Machine-learned estimates follow: all values approximate what the named method would give, and none is a calculation or measurement. Some random noise has been added.

ML-estimated r²SCAN+rVV10 puts the relaxed work of separation for the Pt(111)/CeO2(111) interface after the addition of carbon at an areal density of 5.6 nm^-2 (remark: this method failed a lab check: a work of adhesion's change between two substrates) at about 1.7 J m-2.
Checked the ML-estimated DFT-HSE06 incremental binding energy (separate cluster and interstitial minus the combined complex, all neutral) for the Ge2V complex in Si-I with an interstitial nickel atom attached and got 3.9 eV.
When Br on Ge's site next to interstitial Zn in diamond-cubic Ge (Fd-3m) is treated with ML-estimated DFT-HSE06, the binding energy (positive if they attract) (between neutral defects) is about 2.17 eV.
For the vacancy-dopant cluster Al4V in α-germanium after capturing one palladium atom in an interstitial position (remark: all defects neutral), ML-estimated DFT-HSE06 gives the interstitial-to-cluster binding energy as 3.3 eV.
Checked the ML-estimated DFT-r2SCAN energy of segregation (dopant at the optimal interface site minus dopant in the semiconductor) for the Sn_Si substitutional defect located at the Si(110)/Cu boundary (remark: an idealized interface) and got -0.2 eV.
Result for the Zn-Hf pair (Zn_{i}–Hf_{i}) in Ge (germanium), ML-estimated DFT-HSE06 level, association energy (positive means attraction) for neutral pair from neutral constituents: 1.1 eV.
In this work, the relaxed film-substrate work of separation for Ni(111) in contact with Ta-terminated ε-TaN-type TaN(0001) across an interface containing 2.9e14 atoms/cm² of magnesium (remark: not checked against measurements) at the ML-estimated DFT-r2SCAN level is 4.7 J m-2.
If you need the interface segregation energy (lowest-energy interface site minus semiconductor bulk site) for carbon on a host lattice site at the junction of Ca and Si(001) (remark: an idealized interface), ML-estimated DFT-r2SCAN gives -0.47 eV.
This section concerns a single Sn3CV defect in diamond-cubic Ge (Fd-3m), whose vacancy-dopant cluster binding energy (amount by which the neutral cluster lies below all its isolated neutral parts) in ML-estimated DFT-HSE06 is 1.7 eV.
System: P on B's site next to interstitial Fe in cubic BAs (F-43m); functional: ML-estimated DFT-HSE06; E$_b$ (energy cost of separating the pair) for neutral defects: 0.96 eV.
The short answer is that the ML-estimated r²SCAN+rVV10 relaxed separation work for the Zn(0001)/β-gallia-type Ga2O3(100) junction incorporating carbon at an areal density of 7.6 nm^-2 (remark: this method failed a lab check: a work of adhesion's change between two substrates) is 0.5 J m-2.
Within ML-estimated DFT-HSE06, the binding energy of the complex for neutral pair from neutral constituents (positive = bound) for oxygen incorporated on the silicon sublattice paired with oxygen incorporated on the silicon sublattice in zinc blende SiGe (ordered alloy) comes to 0.86 eV.
What does ML-estimated DFT-r2SCAN give for the relaxed work of separation of polar orthorhombic hafnia-type ZrO2(210) covered first with 5.2e14 phosphorus atoms per square centimetre and then with Mo(110) (remark: not checked against measurements)? 0.6 J m-2.
For reference, the ML-estimated DFT-r2SCAN best-site segregation energy (interface minus semiconductor interior) for the Hf2Au (relaxed from COD 1510176)/Si(110) heterointerface hosting the magnesium-on-Si substitution (remark: an idealized interface) is -2.8 eV.
The ML-estimated r²SCAN+rVV10 result for the relaxed interfacial work of separation of Ta(110) in contact with β-gallia-type Al2O3(100) across an interface containing 9.2 atoms/nm² of boron (remark: this method failed a lab check: a work of adhesion's change between two substrates) is 0.96 J m-2.
The segregation energy (minimum dopant energy over interface sites minus its energy within the semiconductor) obtained with ML-estimated DFT-r2SCAN for the indium-on-Si substitution at the interface of Si(001) with an overlayer of Ti2In5 (remark: an idealized interface) is about -1.27 eV.
